ordered AlSb<sub>0.5</sub>P<sub>0.5</sub> [#122]
functional: ML-HSE
optical dielectric constant: 8.8

CdBaPF(001) [#129], from the bulk band edges
functional: ML-r²SCAN
VBM depth below vacuum: 3.44 eV